Output of a DFT surrogate for materials that may not exist

an ML model of the study of adsorption in HSE06 (starting from r²SCAN+rVV10's structures) run on Cs2ZnGeTe4 (110) [I-42m, #121] finished: Ead of C using HSE06 = 4.8 eV
ML-r²SCAN with HSE06 band edges run on SrSO4 [P4/nbm, #125], substitutional F impurity at the O site (remark: further charges may be stable) finished: (+1/0) CTL above the VBM = 3.3 eV
ML-r²SCAN+rVV10 run on Ti6OBr [R-3] finished: shear modulus of elasticity = 62 GPa
ML-r²SCAN, quasi-harmonic to first order run on Er4Rh3Pt9 [Pm-3m] finished: average linear CTE at 300 K (r2SCAN) = 10 ppm/K